Estimates for ideal, clean interfaces

Pm-3m PdCu3(110) on P6/mmm Li3N(10-10) / ML-estimated r2SCAN+rVV10 (remark: this method failed a lab check: work of separation) / separation work: 1.91 J/m^2
ZrTe (10$\bar{1}$0)/Bi$_2$Te$_3$ (0001) stack / ML-estimated r2SCAN+rVV10 (remark: this method failed a lab check: work of separation) / separation work: 0.31 J/m^2
V$_5$Si$_3$ (110)/PbTe (100) stack / ML-estimated r2SCAN+rVV10 (remark: this method failed a lab check: work of separation) / separation work: 1.99 J/m^2
P-3m1 Ta2C(10-10) on R-3c Al2O3(01-12) / ML-estimated r2SCAN+rVV10 (remark: this method failed a lab check: work of separation) / separation work: 2.35 J/m^2
NiS (11$\bar{2}$0)/Cu$_3$AsS$_4$ (010) stack / ML-estimated r2SCAN+rVV10 (remark: this method failed a lab check: work of separation) / separation work: 0.6 J/m^2
MgAu (111)/HfB$_2$ (0001) stack / ML-estimated r2SCAN+rVV10 / separation work: 3.47 J/m^2
TiAl$_3$ (101)/BaO (100) stack / ML-estimated r2SCAN+rVV10 (remark: this method failed a lab check: work of separation) / separation work: 1.15 J/m^2
Ti$_2$InN (0001)/hexagonal GaN (0001)A stack / ML-estimated r2SCAN+rVV10 (remark: this method failed a lab check: work of separation) / separation work: 4.87 J/m^2
Tl (0001)/Nb-terminated Nb$_2$AlC (0001) interface / ML-estimated r2SCAN+rVV10 (remark: this method has passed no lab check, and failed one on pairs that react) / ideal work of separation (W$_{sep}$): 2.4 J/m^2
Be (10$\bar{1}$1)/Mg$_3$Sb$_2$ (10$\bar{1}$1) stack / ML-estimated r2SCAN+rVV10 (remark: this method failed a lab check: work of separation) / separation work: 1 J/m^2
Fddd TiSi2(001) on P63/mmc GaSe(0001) / ML-estimated r2SCAN+rVV10 (remark: this method failed a lab check: work of separation) / separation work: 0.45 J/m^2
TaIr$_3$ (100)/Ru$_4$Si$_3$ (001) stack / ML-estimated r2SCAN+rVV10 / separation work: 5.05 J/m^2